Surrogate-model predictions

surrogate HSE06 run on A-type La2O3, complex of Y replacing a La atom and an extra, interstitial Co atom finished: energy released by the reaction Y_La(0) + Co_i(-1) → Y_La–Co_i(-1) = 0.29 eV
surrogate HSE06 run on corundum (Al2O3), nearest-neighbor pair of a Fe_i interstitial and niobium in place of one aluminum atom finished: fixed-charge binding energy for Nb_Al(+2) + Fe_i(+3) → Nb_Al–Fe_i(+5) = -1.96 eV
ML-predicted HSE06 run on low quartz (SiO2), C on the Si sublattice next to one Zn atom in place of a host Si atom finished: pair binding energy (C_Si(+1) + Zn_Si(0) → C_Si–Zn_Si(+1)) = 1.33 eV
ML-predicted HSE06 run on orthorhombic Si2N2O, empty Si lattice site with Re on the Si sublattice as its nearest neighbour finished: Fermi-level-dependent binding energy at the valence band's top = -0.75 eV
surrogate HSE06 run on rutile GeO2, Li_Ge-Sn_Ge pair finished: E_B (neutral) = 0.27 eV
ML-HSE06 run on wurtzite GaN, In on Ga's site next to Zr on Ga's site finished: defect-pair binding energy for In_Ga(0) + Zr_Ga(+1) → In_Ga–Zr_Ga(+1) = 0.02 eV
ML-predicted HSE06 run on rutile (TiO2), extra Co atom between lattice sites paired with one C atom in place of a host O atom at nearest-neighbour distance finished: binding energy of the pair in charge state +7 = 0 eV
estimated HSE06 run on monoclinic HfO2, nearest-neighbour configuration of the N interstitial and Al substituting for Hf finished: association energy for Al_Hf(-1) + N_i(+1) → Al_Hf–N_i(0) = 1.38 eV